Values estimated by a neural network for materials that may not exist.

Compound, Symmetry, Case, Method, Remark, Result
Nb₂CS₂–ML WSSe (S side down) interface, -, -, ML-r²SCAN+rVV10 with HSE06 band edges, this method failed a lab check, n-SBH 1.51 eV
CuRhSe₂S₂, P2₁/c, Sn substitutional on Cu, ML-hybrid DFT (HSE06), further charges may be stable, E(+1/0) - E_VBM 0.86 eV
C₁₀H₁₆CdO₁₄, P2/m, -, ML-r²SCAN+rVV10, -, me* 4.6 m_0
a-Si₀.₉₂Mg₀.₀₈O₁.₂₈N₀.₄₂₇, -, -, ML-DFT (r2SCAN), a learned potential made the glass, ΔE_form -2.36 eV/atom